# Approximate values from a learned model for materials that may not exist (not simulated directly)

Compound  Method  Remark  n-type barrier height [eV]
P63/mmc Ti3Al(20-21) on I41/amd TiS2(101)  ML-r2SCAN+rVV10 with HSE06 band edges  this method failed a lab check  0.06
BiGaO₃(001) contacted by beryllium(0001)  ML-r2SCAN+rVV10 with HSE06 band edges  this method failed a lab check  0.49
P-3m1 Ta2C(01-11) on Pnma La2TiO5(010)  ML-r2SCAN+rVV10 with HSE06 band edges  this method failed a lab check  1.00
rhombohedral alumina(11-23) contacted by copper(II) sulfide (0001), fit 2  ML-r2SCAN+rVV10 with HSE06 band edges  this method failed a lab check  4.78
cubic hafnium oxide (110) contacted by palladium(111), fit 3  ML-r2SCAN+rVV10 with HSE06 band edges  this method failed a lab check  2.89
barium nickelate (10-10) contacted by magnesium diboride (10-11)  ML-r2SCAN+rVV10 with HSE06 band edges  this method failed a lab check  0.51
tantalum pentoxide (110) contacted by tantalum dioxide (100)  ML-r2SCAN+rVV10 with HSE06 band edges  this method failed a lab check  0.53
ruthenium diantimonide (010) contacted by CuAl(001), fit 2  ML-r2SCAN+rVV10 with HSE06 band edges  this method failed a lab check  -0.08
InGaN₂(110) [wurtzite (10-10)] contacted by rhenium(10-10)  ML-r2SCAN+rVV10 with HSE06 band edges  this method failed a lab check  -0.24
rubidium hexachlorotellurate (100) contacted by nickel subsulfide (10-11)  ML-r2SCAN+rVV10 with HSE06 band edges  this method failed a lab check  0.89
disilicon dinitride oxide (100) contacted by Pd₃B(010)  ML-r2SCAN+rVV10 with HSE06 band edges  this method failed a lab check  4.07
thallium bismuth telluride (0001) contacted by SrMg(110)  ML-r2SCAN+rVV10 with HSE06 band edges  this method failed a lab check  -0.52
cubic zinc sulfide (110) contacted by Hf₃Ge₂(110)  ML-r2SCAN+rVV10 with HSE06 band edges  this method failed a lab check  0.99
LiAlGe(110) contacted by gold(111)  ML-r2SCAN+rVV10 with HSE06 band edges  this method failed a lab check  0.24
OsAs₂(010) contacted by rhenium(10-10)  ML-r2SCAN+rVV10 with HSE06 band edges  this method failed a lab check  0.15
Bi₂Te₂S(0001) contacted by cubic tantalum nitride (100)  ML-r2SCAN+rVV10 with HSE06 band edges  this method failed a lab check  -0.97